Estimated by a model fitted to DFT

Within surrogate HSE06, the C(O)–Li(Al) complex in alpha-Al2O3 (#167) is found to have an Eb (> 0 is attractive) for C(O)¹⁻ + Li(Al)²⁻ ⇌ (C(O)-Li(Al))³⁻ of -1.32 eV.
Within ML-HSE06, the In(Ga)–La(Ga) complex in GaAs is found to have an Eb (> 0 is attractive) for In(Ga)⁰ + La(Ga)⁰ ⇌ (In(Ga)-La(Ga))⁰ of -0.03 eV.
Within ML-HSE06, the F(O)–Se(O) complex in quartz (SiO2) (#154) is found to have an Eb (> 0 is attractive) for F(O)¹⁻ + Se(O)⁰ ⇌ (F(O)-Se(O))¹⁻ of 0.93 eV.
Within ML-predicted HSE06, the Na(i)–O(i) complex in baddeleyite-type HfO2 is found to have an Eb (> 0 is attractive) for neutral pair from neutral constituents of 3.27 eV.
The F(O)–Zr(Ga) complex in monoclinic Ga2O3 was studied in estimated HSE06, where its Eb (> 0 is attractive) for F(O)¹⁺ + Zr(Ga)¹⁺ ⇌ (F(O)-Zr(Ga))²⁺ equals -0.62 eV.
Within estimated HSE06, In on C's site next to interstitial Be in 3C-SiC (F-43m) is found to have an Eb (> 0 is attractive) for neutral pair from neutral constituents of 2.53 eV.
Interstitial O next to interstitial vanadium (V, which isn't a vacancy) in diamond-cubic Ge (Fd-3m) was studied in surrogate HSE06, where its Eb (> 0 is attractive) for O(i)⁰ + vanadium(i)²⁺ ⇌ (O(i)-vanadium(i))²⁺ equals 0.51 eV.
The N(O)–Ta(Y) complex in cubic Y2O3 (#206) was studied in surrogate HSE06, where its Eb (> 0 is attractive) for N(O)⁰ + Ta(Y)²⁺ ⇌ (N(O)-Ta(Y))²⁺ equals 0.45 eV.
Within estimated HSE06, Fe on In's site next to interstitial Li in bixbyite In2O3 (Ia-3) is found to have an Eb (> 0 is attractive) for EF at midgap of 0.11 eV.
Within ML-HSE06, the V(O)–Cr(i) complex in hexagonal La2O3 (#164) is found to have an Eb (> 0 is attractive) for V(O)¹⁺ + Cr(i)¹⁺ ⇌ (V(O)-Cr(i))²⁺ of 0.63 eV.
The Cu(Zn)–Co(i) complex in zinc blende ZnS (#216) was studied in estimated HSE06, where its Eb (> 0 is attractive) for EF at the VBM equals 0.43 eV.
A vacancy of O next to interstitial Na in monoclinic ZrO2 (P21/c) was studied in ML-estimated HSE06, where its Eb (> 0 is attractive) for neutral pair from neutral constituents equals 1.12 eV.